Machine-learning estimates, not calculations

At the surrogate r2SCAN+rVV10 level, a film of cadmium chloride (0001) on yttrium platinum antimonide (110) shows a work of separation W_sep of 0.45 J m-2.
According to surrogate r2SCAN+rVV10, a film of NbGa3 (112) on magnesium titanate (01-12) (remark: this method failed a lab check: work of separation) has a work of separation W_sep of 1.61 J m-2.
At the surrogate r2SCAN+rVV10 level, a film of actinium (100) on cadmium cyanamide (01-12) (remark: this method failed a lab check: work of separation) shows a work of separation W_sep of 1.32 J m-2.
According to surrogate r2SCAN+rVV10, a film of Ti5Te4 (110) on barium hexafluorostannate (10-10) (remark: this method failed a lab check: work of separation) has a work of separation W_sep of 0.44 J m-2.
At the surrogate r2SCAN+rVV10 level, a film of magnesium metavanadate (001) on BaAu2O4 (110) shows a work of separation W_sep of 0.77 J m-2.
According to surrogate r2SCAN+rVV10, a film of Ta2Ni (110) on MgCu2 (111) has a work of separation W_sep of 4.45 J m-2.
At the surrogate r2SCAN+rVV10 level, a film of scandium antimonide (100) on triiron silicide (111) shows a work of separation W_sep of 2.04 J m-2.
According to surrogate r2SCAN+rVV10, P4/mmm FeNi(001) on Ibam SiSe2(110) (remark: this method failed a lab check: work of separation) has a work of separation W_sep of 0.7 J m-2.
At the surrogate r2SCAN+rVV10 level, a film of Nb2Se (001) on holmium (10-11) shows a work of separation W_sep of 2.21 J m-2.
According to surrogate r2SCAN+rVV10, a film of silver (111) on silver pertechnetate (112) (remark: this method failed a lab check: work of separation) has a work of separation W_sep of 0.83 J m-2.
At the surrogate r2SCAN+rVV10 level, a film of NdRhO3 (100) on calcium titanate (001) shows a work of separation W_sep of 2.81 J m-2.
At the surrogate r2SCAN+rVV10 level, P-3m1 Sc2C(0001) on R-3m Bi4Se3(0001) shows a work of separation W_sep of 2.6 J m-2.
According to surrogate r2SCAN+rVV10, a film of Co2MnSn (111) on nickel(II) sulfide (11-20) has a work of separation W_sep of 2.93 J m-2.
According to surrogate r2SCAN+rVV10, a film of iridium oxide (100) on CaPdF6 (01-12) (remark: this method failed a lab check: work of separation) has a work of separation W_sep of 1.51 J m-2.
According to surrogate r2SCAN+rVV10, a film of erbium (0001) on δ-NbN (100) has a work of separation W_sep of 3 J m-2.
According to surrogate r2SCAN+rVV10, R-3m Ti8C5(01-15) on I4/mmm In(110) has a work of separation W_sep of 2.64 J m-2.
According to surrogate r2SCAN+rVV10, a film of iridium monosilicide (011) on MnGa (001) has a work of separation W_sep of 3.55 J m-2.
At the surrogate r2SCAN+rVV10 level, Im-3m Na(111) on P-3m1 ZrSe2(0001) (remark: this method failed a lab check: work of separation) shows a work of separation W_sep of 1.15 J m-2.
According to surrogate r2SCAN+rVV10, a film of niobium diselenide (0001) on molybdenum diboride (10-14) has a work of separation W_sep of 1.23 J m-2.
According to surrogate r2SCAN+rVV10, a film of strontium sulfide (100) on RbSmS2 (0001) has a work of separation W_sep of 0.17 J m-2.
According to surrogate r2SCAN+rVV10, a film of CoPt (001) on TiIr3 (110) has a work of separation W_sep of 5.25 J m-2.
According to surrogate r2SCAN+rVV10, a film of NbRu (101) on silver aluminum telluride (101) (remark: this method failed a lab check: work of separation) has a work of separation W_sep of 2.06 J m-2.
At the surrogate r2SCAN+rVV10 level, a film of TaNi3 (010) on barium hexafluoronickelate(IV) (11-20) (remark: this method failed a lab check: work of separation) shows a work of separation W_sep of 4.06 J m-2.
At the surrogate r2SCAN+rVV10 level, Pm-3m ScF3(110) on I4mm BaSrTi2O6(100) [perovskite (110)] shows a work of separation W_sep of 2.15 J m-2.